# Values estimated by a neural network (not first-principles results)

According to ML-r²SCAN+rVV10, amorphous S52Sn24Ge17Sb7 (remark: a learned potential made the glass) has an energy of formation ΔE_f of -0.27 eV atom⁻¹.

At the ML-r²SCAN+rVV10 level, amorphous SiO2–ZrO2–P2O5–La2O3 (64.8 mol% SiO2, 21.6 mol% ZrO2, 6.8 mol% P2O5, 6.8 mol% La2O3) (remark: a learned potential made the glass) shows an energy of formation ΔE_f of -3.12 eV atom⁻¹.

At the ML-r²SCAN+rVV10 level, amorphous SiO2–Na2O–TiO2 (55 mol% SiO2, 17 mol% Na2O, 28.1 mol% TiO2) (remark: a learned potential made the glass) shows an energy of formation ΔE_f of -2.93 eV atom⁻¹.

According to ML-r²SCAN+rVV10, amorphous C5H5N21Si69 (ρ = 2.353 g/cm³) (remark: a learned potential made the glass) has an energy of formation ΔE_f of -0.16 eV atom⁻¹.

According to ML-r²SCAN+rVV10, amorphous Si62Sb38 (remark: a learned potential made the glass) has an energy of formation ΔE_f of 0.23 eV atom⁻¹.

According to ML-r²SCAN+rVV10, amorphous SiO2-P2O5-B2O3 (molar ratio 92.5:3.8:3.8) (remark: a learned potential made the glass) has an energy of formation ΔE_f of -2.89 eV atom⁻¹.

At the ML-r²SCAN+rVV10 level, amorphous HfO2–Al2O3–Y2O3–Ta2O5 (62.1 mol% HfO2, 16.6 mol% Al2O3, 15.2 mol% Y2O3, 6.2 mol% Ta2O5) (remark: a learned potential made the glass) shows an energy of formation ΔE_f of -3.60 eV atom⁻¹.

At the ML-r2SCAN meta-GGA level, amorphous P59Co35Si6 (remark: a learned potential made the glass) shows an energy of formation ΔE_f of -0.26 eV atom⁻¹.

According to ML-r²SCAN+rVV10, amorphous SnO2–PbO (61 mol% SnO2, 39 mol% PbO) (remark: a learned potential made the glass) has an energy of formation ΔE_f of -1.63 eV atom⁻¹.

At the ML-r²SCAN+rVV10 level, amorphous C33Si67 (ρ = 2.516 g/cm³) (remark: a learned potential made the glass) shows an energy of formation ΔE_f of 0.26 eV atom⁻¹.

At the ML-r²SCAN+rVV10 level, amorphous O45H55 at 1.821 g/cm³ (remark: a learned potential made the glass) shows an energy of formation ΔE_f of -1.20 eV atom⁻¹.

At the ML-r²SCAN+rVV10 level, amorphous B38Al34Si28 oxide (remark: a learned potential made the glass) shows an energy of formation ΔE_f of -2.85 eV atom⁻¹.

According to ML-r²SCAN+rVV10, amorphous Ga2O3–In2O3–SnO2–WO3 (39.7 mol% Ga2O3, 25.6 mol% In2O3, 19.8 mol% SnO2, 14.9 mol% WO3) (remark: a learned potential made the glass) has an energy of formation ΔE_f of -1.93 eV atom⁻¹.

According to ML-r²SCAN+rVV10, amorphous ZnO-SrO-P2O5 (molar ratio 84.1:13.3:2.6) (remark: a learned potential made the glass) has an energy of formation ΔE_f of -1.86 eV atom⁻¹.

At the ML-r²SCAN+rVV10 level, amorphous Sn51Zr29In11Bi9 oxide (remark: a learned potential made the glass) shows an energy of formation ΔE_f of -2.34 eV atom⁻¹.

At the ML-r²SCAN+rVV10 level, amorphous ZnO–SnO2–HfO2 (70 mol% ZnO, 16 mol% SnO2, 14 mol% HfO2) (remark: a learned potential made the glass) shows an energy of formation ΔE_f of -1.98 eV atom⁻¹.